Rough figures, taken from calculations and perturbed at random

* monoclinic HfO₄Zr (Pc), Al-La pair (Al_Hf–La_Zr), an ordered alloy: approximate HSE (remark: the host may rearrange around Al_Hf–La_Zr(+1); a lower state of Al_Hf–La_Zr(+1) may be missing; Al_Hf–La_Zr(0) can rearrange into a lower defect; the host may rearrange around Al_Hf–La_Zr(0); Al_Hf–La_Zr can rearrange into a lower defect) transition level above valence band (+1/0) 1.13 eV
* 4H-CSi, F-Si pair (F_C–Si_C): approximate HSE transition level above valence band (+1/0) 2.25 eV
* α-Al₂O₃ (R3̄c), Ga-Zn pair (Ga_Al–Zn_Al): approximate HSE transition level above valence band (+1/0) 0.9 eV
* cubic NiSi₂ (Fm3̄m), Hᵢ diffusion, fluorite-type: approximate r²SCAN (remark: The final single points moved r2SCAN's barrier by +0.24 eV, so it depends on the k-points, or on which electronic state a run finds) migration barrier (in all three dimensions) 0.37 eV